monoclinic Mg$_5$Mn$_2$Ni$_2$Zr$_5$ (P2), pair of Ni_Mg and Mg_Ni antisite defects, charge: 0 / ML-r2SCAN / energy to exchange two nearby atoms 0.83 eV
amorphous 71.4SiO$_2$-20.5HfO$_2$-8.1Y$_2$O$_3$ (mol%) / ML-r2SCAN (remark: a learned potential made the glass) / static dielectric constant 7.49
monolayer α-In$_2$Se$_3$ (tetrahedral In down) supported on RuO$_2$ (110) / ML-r2SCAN+rVV10 / unrelaxed work of separation 0.40 J/m²
tetragonal BaSe$_3$ (001)/cubic ZnSe (100) interface / ML-r2SCAN+rVV10 with HSE06 band edges / valence offset (film less substrate) -0.30 eV